# Surrogate-model predictions (not first-principles results)

ML-HSE run on Bi2Pt3Au5O10 in No. 12 finished: estimated band gap = 0.00 eV
ML-r²SCAN run on VMo2Cr3 in No. 65 (remark: without LO-TO splitting) finished: top optical phonon = 310 cm⁻¹